## orthorhombic Ir2 Y3 Zn9 (space group Immm, #71)
ML-DFT-r2SCAN results
ρλ product along the best axis: 12 ×10⁻¹⁶ Ω m²

## triclinic K2 Mn1 O26 S8 (space group P-1, #2)
ML-DFT-r2SCAN results
energy separation ΔE to the next valence band: 0.08 eV

## Pu(PO2)3 (space group R3m)
ML-r²SCAN shifted to the HSE06 gap results
refractive index n (λ → ∞): 1.8

## monoclinic HgCdO2(11-1) with an orthorhombic AuSn4(010) overlayer
ML-r²SCAN+rVV10 results
shortest nearest-neighbor distance across the interface: 2.1 angstrom